ML-r2SCAN gives the RhGe/Ge(100) interface a specific interfacial energy of 1.0 J/m2.

an ML model of the study of adsorption in HSE06+D4 (starting from r2SCAN's structures) predicts that the (113) surface of W2GaSi3 (space group P4mm) has a ΔE$_{ads}$(CO) at the HSE06-D4 level of -2.3 eV.

ML-r2SCAN, quasi-harmonic to first order gives PdCaO$_{3}$ (space group Cmcm) a direction-averaged linear expansion coefficient α$_{L}$(300 K) computed with the r2SCAN functional of 8 ppm/K.

ML-RPBE predicts that the (110) surface of Nb8Sn (space group I4/mmm) has a RPBE-calculated hydrogen adsorption energy ΔE_H* of -0.9 eV.

ML-r2SCAN predicts that the (11-1) surface of ScNi(PO4)2 (space group C2/m) has an IP of 7.9 eV.

ML-PBEsol gives CoPd6Ag (space group P4/mmm) a ρ(300 K) of 8 uOhm cm.

an ML model of a learned potential gives melt-quenched amorphous tellurium-selenium (74 at.% Te and 26 at.% Se) a density of 5.5 g/cc.

ML-r2SCAN+rVV10 gives melt-quenched amorphous (Te$_{0.86}$Ti$_{0.14}$)O$_{2}$ (remark: a learned potential made the glass) a density of 5.4 g/cc.